film of a-Sc0.6Si0.4O1.46N0.16 on GaN; ML-r2SCAN with hybrid band edges (remark: a learned potential made the glass; this method failed a lab check); electron barrier: 2.53 eV
film of a-Ga2O3 on GaN; ML-r2SCAN with hybrid band edges (remark: a learned potential made the glass; this method failed a lab check); electron barrier: 0.35 eV
film of a-Si0.9Er0.1O1.19N0.51 on 4H-SiC; ML-r2SCAN with hybrid band edges (remark: a learned potential made the glass; this method failed a lab check; 4f levels left out); electron barrier: 2.27 eV
film of a-Y0.7Ti0.3O1.41P0.16 on 4H-SiC; ML-r2SCAN with hybrid band edges (remark: a learned potential made the glass; this method failed a lab check); electron barrier: 0.12 eV